Task: estimate the ML-r²SCAN result for Zr2Al2Ga3 (space group C2/m).
Answer: ε″ (interband, 1.5 eV) 25.6

Task: estimate the ML-r²SCAN result for tetragonal Ca4MnZnN5 (space group No. 99).
Answer: magnetic energy difference ΔE = E_other − EFM (lowest-energy other order) -5 meV per magnetic atom